| formula | symmetry | case | theory | result |
|---|---|---|---|---|
| In2CrWO8 | Cmmm | temperature: 300 | ML-r2SCAN | Tr(κL)/3 of the isotopically pure material at 300 K (BTE, r2SCAN functional) 10.9 W/m·K |
| FrPrS₂ | #65 | temperature: 300 K | ML-r2SCAN+rVV10 | isotopically pure κph 2.50 W/m·K |